Machine-learning estimates, not calculations

P6/mmm AlB2(0001) on P-3m1 MgI2(0001) by ML-estimated r²SCAN+rVV10 (remark: this method failed a lab check: work of separation) -> W_sep 0.3 J m⁻²
C54-structured TiSi2(010) covered by Cu3Au(111) by ML-estimated r²SCAN+rVV10 (remark: this method has passed no lab check, and failed one on pairs that react) -> W_sep 3.02 J m⁻²
P63/mmc Hf(10-11) on Fddd TiGe2(001) by ML-estimated r²SCAN+rVV10 -> W_sep 3.7 J m⁻²
Au(001) on LaInO3(010) (orthorhombic perovskite structure) by ML-estimated r²SCAN+rVV10 (remark: this method failed a lab check: a work of adhesion's change between two substrates) -> W_sep 1.64 J m⁻²
Ti2N(111)/MgMoN2(10-12) stack by ML-estimated r²SCAN+rVV10 (remark: this method failed a lab check: work of separation) -> W_sep 4.28 J m⁻²
P21/c Ba2TiO4(001) on P-3m1 BaMg2Bi2(10-11) by ML-estimated r²SCAN+rVV10 -> W_sep 0.93 J m⁻²
Pd20Te7(01-12)/TaSi2(10-10) stack by ML-estimated r²SCAN+rVV10 -> W_sep 3.33 J m⁻²
HfRu(110)/Ru(0001) stack by ML-estimated r²SCAN+rVV10 -> W_sep 4.86 J m⁻²
Ti5Al2C3(0001)/PtF4(010) stack by ML-estimated r²SCAN+rVV10 (remark: this method failed a lab check: work of separation) -> W_sep 7.11 J m⁻²
LiNbO2(0001)/Si2N2O(010) stack by ML-estimated r²SCAN+rVV10 -> W_sep 1.14 J m⁻²
Cu3TaTe4(100)/PdSe2(001) stack by ML-estimated r²SCAN+rVV10 -> W_sep 0.61 J m⁻²
Ru(10-10)/ZrB2(0001) stack by ML-estimated r²SCAN+rVV10 -> W_sep 5.84 J m⁻²
P63/mmc Re(0001) on F-43m GaP(100) by ML-estimated r²SCAN+rVV10 (remark: this method failed a lab check: work of separation) -> W_sep 3.24 J m⁻²
LaRu2(111)/Ta(111) stack by ML-estimated r²SCAN+rVV10 -> W_sep 3.88 J m⁻²
NbSe3(10-1)/AlB2-type YSi2(11-20) stack by ML-estimated r²SCAN+rVV10 -> W_sep 0.57 J m⁻²
Sr3BiN(110)/KCl(100) stack by ML-estimated r²SCAN+rVV10 -> W_sep 0.37 J m⁻²
I41md NbP(001) on P4/mmm K2PdCl4(001) by ML-estimated r²SCAN+rVV10 (remark: this method failed a lab check: work of separation) -> W_sep 2.22 J m⁻²
P63/mmc NiAs(10-11) on I-42m V3S(110) by ML-estimated r²SCAN+rVV10 -> W_sep 2.88 J m⁻²
W2C(010)/TmMg(110) stack by ML-estimated r²SCAN+rVV10 -> W_sep 3.92 J m⁻²
tetragonal ZrO2(001)/Lu2Ti2O7(100) stack by ML-estimated r²SCAN+rVV10 -> W_sep 2.13 J m⁻²
Mg(0001)/Ac(111) stack by ML-estimated r²SCAN+rVV10 -> W_sep 1.46 J m⁻²
Fm-3m VN(100) on Pm-3m Cu3Au(110) by ML-estimated r²SCAN+rVV10 -> W_sep 1.95 J m⁻²
Li2O(110) covered by TiAl(101) by ML-estimated r²SCAN+rVV10 (remark: this method failed a lab check: a work of adhesion's change between two substrates) -> W_sep 1.39 J m⁻²
Cmc21 Si2N2O(100) on P63/mmc BaNiO3(10-10) by ML-estimated r²SCAN+rVV10 -> W_sep 2.06 J m⁻²
ThO2(110)/MgAl2O4(110) stack by ML-estimated r²SCAN+rVV10 -> W_sep 1.53 J m⁻²
BeSe(111)A/Er2O2Se(0001) stack by ML-estimated r²SCAN+rVV10 -> W_sep 1.57 J m⁻²
Tm(0001)/TiRu(110) stack by ML-estimated r²SCAN+rVV10 -> W_sep 3.63 J m⁻²
Pm-3n Nb3Ge(110) on C2/m BiSe2(100) by ML-estimated r²SCAN+rVV10 (remark: this method failed a lab check: work of separation) -> W_sep 3.53 J m⁻²
TaB(010)/Na3OCl(110) stack by ML-estimated r²SCAN+rVV10 (remark: this method failed a lab check: work of separation) -> W_sep 0.87 J m⁻²
hexagonal Co(10-11)/Te2SO7(110) stack by ML-estimated r²SCAN+rVV10 (remark: this method failed a lab check: work of separation) -> W_sep 1.57 J m⁻²
SmRh(111)/ε-GaSe(0001) stack by ML-estimated r²SCAN+rVV10 (remark: this method failed a lab check: work of separation) -> W_sep 1.17 J m⁻²
cubic La(100)/HfN(100) stack by ML-estimated r²SCAN+rVV10 -> W_sep 2.18 J m⁻²